| formula | functional | remark | hole barrier from the first layer into the second [eV] |
|---|---|---|---|
| KTa0.75Sb0.25O3/La0.5Y0.5Al0.75Lu0.25O3 interface, pseudomorphic on YInO3(001) | an ML model of a dielectric-dependent hybrid + spin-orbit coupling | this method failed a lab check | -0.37 |
| Y0.5Bi0.5InO3/Sr0.5Ca0.5Sn0.25Ti0.75O3 on Ba0.5Sr0.5TiO3(001) | an ML model of a dielectric-dependent hybrid + spin-orbit coupling | this method failed a lab check | 0.99 |